# Values estimated by a neural network for real and hypothetical materials (not simulated directly)

a film of tetragonal MoSi₂(110) on tetragonal PdS(001) was studied in ML-r²SCAN+rVV10 with HSE06 band edges (remark: this method failed a lab check), where its electron barrier equals -0.1 eV. the amorphous Si₀.₆Hf₀.₄O₁.₄₅N₀.₃₆/4H-SiC interface was studied in ML-r²SCAN with hybrid band edges (remark: a learned potential made the glass; this method failed a lab check), where its electron barrier equals 1.6 eV. The (112) surface plane of tetragonal Hf₁₂Zr₁₂Ta₅TiN₂ (P4mm) was studied in ML-DFT (LDA), where its work function equals 3.9 eV. melt-quenched amorphous Te₂₁.₂Ti₈.₄Al₂.₄Hf₁.₇O₆₆.₃ was studied in ML-r²SCAN with HSE06's shift (remark: a learned potential made the glass; this method failed a lab check), where its predicted Tauc gap equals 3.6 eV. Within ML-DFT-r2SCAN, a neutral Se vacancy in Sr3AcSe (C2/m) (Se-rich) is found to have a formation energy of 4.7 eV. Within ML-DFT-HSE06, K2SrCeSe4 (P2/m) is found to have a predicted band gap of 1.7 eV. Within ML-r²SCAN+rVV10 with HSE06 band edges, a film of tetragonal TiAl(101) on rhombohedral NaInS₂(101̄4) (remark: this method failed a lab check) is found to have an electron barrier of 0.2 eV. Within ML-DFT-HSE06, the (001) surface plane of triclinic Sr₃Fe₃N₅ (P1̄) (from the bulk band edges) is found to have an ionization potential of 3.0 eV. tetragonal CsTi₄Ir₁₂Zn₂Sn₂ (P4/mmm) was studied in ML-DFT-r2SCAN, where its shear modulus equals 60 GPa. Within ML-r²SCAN+rVV10 with HSE06 band edges, rhombohedral ZnSnF₆(112̄0) with an ε-ZnO₂H₂(001) overlayer is found to have a valence offset (film less substrate) of 2.3 eV. Within ML-DFT-r2SCAN, the (101̄1) surface plane of trigonal Sc₇B₁₀S₂ (P3̄1m) is found to have a surface energy of 2.0 J/m2. Within ML-r²SCAN+rVV10, tetragonal ordered CsIn₀.₅Al₀.₅Se₂ (I4̄2m) is found to have a mean lattice thermal conductivity with one isotope of each element at 300 K by the Boltzmann equation in r2SCAN of 1.5 W/(m K).